{"compound": "Li₂FeGe", "space_group": "P31m, No. 157", "method": "ML-r2SCAN", "widest phonon gap [cm-1]": 18}
{"compound": "MgMnGe₂O₆", "space_group": "P3̄m1, No. 164", "method": "ML-r2SCAN+U", "widest phonon gap [cm-1]": 59}
{"compound": "BaCa₂VSO₈F", "space_group": "Pbcm, No. 57", "method": "ML-r2SCAN", "widest phonon gap [cm-1]": 302}
{"compound": "Ti3Ta3C5", "space_group": "Cm", "method": "ML-r2SCAN", "widest phonon gap [cm-1]": 176}
{"compound": "MnWN₂", "space_group": "Pbcm, No. 57", "method": "ML-r2SCAN", "widest phonon gap [cm-1]": 89}
{"compound": "Y(OH)₃ (yttrium trihydroxide)", "space_group": "P6₃/m, No. 176", "method": "ML-r2SCAN", "widest phonon gap [cm-1]": 2712}
{"compound": "PuTeO₅", "space_group": "P3̄m1, No. 164", "method": "ML-r2SCAN", "widest phonon gap [cm-1]": 48}
{"compound": "ZrB2", "space_group": "I41/amd", "method": "ML-r2SCAN", "widest phonon gap [cm-1]": 111}